Surrogate-model predictions

At the ML-predicted r2SCAN+rVV10 level, P63/mmc Co(0001) on I4/mmm Nd2O2Te(103) (remark: this method failed a lab check: work of separation) shows a work of separation W_sep of 1.56 J/m2.
According to ML-predicted r2SCAN+rVV10, a Ta(110)/Zr-ended orthorhombic perovskite-structured SrZrO3(010) stack (remark: this method failed a lab check: a work of adhesion's change between two substrates) has a work of separation W_sep of 1.98 J/m2.
At the ML-predicted r2SCAN+rVV10 level, Al(111) on ReB2(11−20) (rhenium diboride structure) (remark: this method has passed no lab check, and failed one on pairs that react) shows a work of separation W_sep of 3.65 J/m2.
According to ML-predicted r2SCAN+rVV10, a film of P63/mmc Hf(0001) on P-3m1 MgBr2(0001) (remark: this method failed a lab check: work of separation) has a work of separation W_sep of 0.29 J/m2.
At the ML-predicted r2SCAN+rVV10 level, a Pd(001)/C40-structured TaSi2(0001) stack (remark: this method has passed no lab check, and failed one on pairs that react) shows a work of separation W_sep of 4.62 J/m2.
At the ML-predicted r2SCAN+rVV10 level, a film of Pnma LaGaO3(001) on Pnma LaCrO3(100) shows a work of separation W_sep of 3.27 J/m2.
According to ML-predicted r2SCAN+rVV10, P63/mmc NiSb(0001) on Fm-3m Co2MnAl(111) has a work of separation W_sep of 4.8 J/m2.
According to ML-predicted r2SCAN+rVV10, a film of Cmcm YGe(010) on R-3 Mo3Te4(01-12) has a work of separation W_sep of 1.18 J/m2.